These calculated values have been blurred a little, so none is exact

Calculations on Mo_i diffusion in θ-alumina (space group C2/m) (charge state +2, unpaired electrons: 2) with approximate r2SCAN yield a migration barrier along [0 1 0] of 0.85 eV.

Calculations on C on Si's site next to Sc on Si's site in 4H-SiC (space group P63mc) with approximate HSE06 yield a (0/−1) acceptor level above the valence band of 0.93 eV.